# Properties predicted by machine learning for real and hypothetical materials (not simulated directly)

amorphous Ge13Si18As8Se61
functional: ML-r2SCAN+D3
remark: a learned potential made the glass
formation energy: -0.26 eV/atom

Au (100) [Fm-3m]/Cs2S3 (110) [Cmc21] stack
functional: ML-r2SCAN+rVV10 with HSE06 band edges
remark: this method failed a lab check
electron barrier: 1.58 eV

Ru2IrO5 in C2/m
functional: ML-r2SCANh
estimated band gap: 0.04 eV

WIr3 on Si(111)
functional: ML-r²SCAN
interface energy: 0.02 J/m²

NbAs2 (001) [C2/m]/BaSnO3 (110) [Pm-3m] stack, lattice match 2
functional: ML-r2SCAN+rVV10 with HSE06 band edges
remark: this method failed a lab check
electron barrier: -0.60 eV

Mg (0001)–KBr (110) interface
functional: ML-r2SCAN+rVV10
remark: this method failed a lab check
work of separation: 0.26 J/m²

amorphous Sr58Si42 oxynitride with 23% N
functional: ML-r²SCAN
remark: a learned potential made the glass
estimated gap with tail states: 2.78 eV

ordered BeGe0.4Si0.6N2(001) in P21
functional: ML-r²SCAN
surface energy: 2.21 J/m²